Estimated by a model fitted to DFT

ML-predicted HSE gives a complex of a Cl substitutional on C and an O substitutional on C (ClC–OC) in zincblende SiC an association energy ((Cl_C-O_C)^+1 formed from Cl_C^+1 + O_C^0, isolated defects minus complex) of 1.1 eV.
ML-predicted HSE gives Cl on O's site next to Hf on Y's site in cubic Y2O3 (Ia-3) (remark: shallow levels aren't counted) a charge-state transition level (0/-1) referenced to the VBM of 5.36 eV.
surrogate HSE gives Si on As's site next to interstitial Li in zinc-blende GaAs (F-43m) an association energy (neutral defects, isolated defects minus complex) of 1.72 eV.
surrogate HSE gives interstitial Co (Co_i) diffusion in polar orthorhombic HfO2 (Pca21) (doubly positive) a migration barrier of 2.84 eV.
ML-HSE gives a complex of a Cd substitutional on Al and a Ga substitutional on Al (CdAl–GaAl) in θ-Al2O3 an association energy ((Cd_Al-Ga_Al)^+1 formed from Cd_Al^+1 + Ga_Al^0, isolated defects minus complex) of 0.01 eV.
estimated r²SCAN gives Br migration by the vacancy mechanism in AlN (P63mc) (wurtzite, on N's site, paired with a vacancy of N, charge -1) a migration barrier of 4.81 eV.
ML-predicted HSE predicts that a complex of F in an interstitial position and Ni in an interstitial position (F_i–Ni_i) in diamond cubic Si (remark: shallow levels aren't counted) has a charge-state transition level (+1/-1) referenced to the VBM of 0.73 eV.
ML-estimated HSE predicts that Be on Zr's site next to In on Zr's site in monoclinic ZrO2 (P21/c) has an association energy ((Be_Zr-In_Zr)^+2 formed from Be_Zr^+1 + In_Zr^+1, isolated defects minus complex) of 1.06 eV.